Machine-learning estimates, not calculations

Im-3m Cr(111)/Pnma SrCaGe(001) interface
functional: ML-estimated r²SCAN+rVV10
remark: this method failed a lab check: work of separation
work of separation: 1.61 J/m²

Fm-3m Li2S(111)/P4/mmm K2PdCl4(100) interface
functional: ML-estimated r²SCAN+rVV10
work of separation: 0.32 J/m²

Pm-3m CsPbF3(100)/Fm-3m Cs2PbCl6(100) interface
functional: ML-estimated r²SCAN+rVV10
work of separation: 0.28 J/m²

Pm-3m ErMg(110)/Fm-3m Au(111) interface
functional: ML-estimated r²SCAN+rVV10
work of separation: 3.19 J/m²